Approximate values: calculated results with some random noise added.

As for ilmenite-structured ZnTiO3(0001) with a CuZn(110) overlayer, the Schottky barrier to the conduction band with approximate r²SCAN+rVV10 with HSE06 band edges comes out at 2.25 eV.
Within the approximate r²SCAN approximation, the substitutional impurity energy in the bulk of the silicon, referenced to the principal interfacial site for substitutional Sb on Ge or Si sites at the Si0.5Ge0.5/Si(001) interface (1.69×10¹⁴ per cm²) (remark: the alloy is an ordered stand-in) takes the value -0.01 eV.
For the Ge/Si(001) heterojunction with N on an interfacial Ge or Si site (1.69×10¹⁴ per cm²) (remark: another sort of site lies lower), the ΔE_seg (bulk Si → interface) expected from approximate HSE is about -0.1 eV.
Based on approximate HSE, the energy at the As site in bulk AlAs relative to the main interface site for Te replacing As at the interface between AlAs and the GaAs(001) substrate (1.56×10¹⁴ per cm²) is estimated at about -0.04 eV.
As for Li on Al's site next to Mg on Al's site in wurtzite AlN (P63mc), the E_CBM - E(2-/-) with approximate HSE comes out at about 3.7 eV.
Approximate HSE | the (Te_As–Si_Ga) defect complex in GaAs | metastable E_CBM - E(0/+) | 1.2 eV
With the approximate HSE functional, the binding energy E_b for neutral defects (> 0 is attractive) for the (Sn_In–Hf_In) defect complex in monoclinic InGaZnO4 (P2/m, an ordered alloy) works out to about 0.3 eV.
The approximate r²SCAN value of the free energy of grain boundary segregation for strontium in aluminum at 500 K is -1.84 eV.
What does approximate r²SCAN give for the free energy of grain boundary segregation of bromine in iridium at 400 K? -2.01 eV.
The binding energy E_b for Hf_Zr (q = 0) + Ti_Zr (q = -2) ⇌ (Hf_Zr-Ti_Zr) (q = -2) (> 0 is attractive) obtained with approximate HSE for the (Ti_Zr–Hf_Zr) defect complex in baddeleyite (ZrO2) is -0.34 eV.
For a system consisting of C on Al's site next to Si on Al's site in α-Al2O3 (R-3c), the approximate HSE E_CBM - E(+/2+) is 3.85 eV.
